AgSbO₃/NaNb₀.₅Ta₀.₅O₃ heterojunction on SrTiO₃(001)
functional: an ML model of a dielectric-dependent hybrid+SOC
remark: this method failed a lab check
electron barrier from the first layer into the second: 2.10 eV

TiFe2Ga on c-BN(110)
functional: ML-r²SCAN with HSE06 band edges
remark: this method failed a lab check
electron barrier: 3.01 eV

TlAlO3 [Im-3m], neutral O vacancy, O-rich
functional: ML-r²SCAN
defect formation energy: 2.19 eV

amorphous 52.7Ta₂O₅·27.5GeO₂·19.8BaO
functional: ML-r²SCAN
remark: a learned potential made the glass
static dielectric constant: 15.6

Li2TlInS4 [I-4], (101) surface, from the bulk band edges
functional: ML-r²SCAN
ionization energy: 6.34 eV

MgRh₈Y₃ [R3m, no. 160]
functional: ML-r²SCAN
energy of formation: -0.65 eV/atom

amorphous 55Ta₂O₅·35.7SiO₂·9.3TeO₂
functional: ML-r²SCAN with HSE06's shift
remark: a learned potential made the glass; this method failed a lab check
predicted Tauc gap: 4.71 eV

Na3Cu2AuO6 [C2/m]
functional: ML-r²SCAN+U
shear modulus: 48.0 GPa

a-Ni₄₆Fe₃₂H₂₂ (ρ = 2.213 g/cm³)
functional: ML-r²SCAN
remark: a learned potential made the glass
static dielectric constant: 14.1

Ca2Ta9Si3Rh4 [Pc]
functional: ML-r²SCAN
shear modulus: 73 GPa

Sc4SeS5 [Immm]
functional: ML-HSE
predicted band gap: 1.01 eV

C₁₆H₁₄Cr₂O₄Se [C2/c, no. 15]
functional: ML-r²SCAN+rVV10
hole mass: 25.5 m_e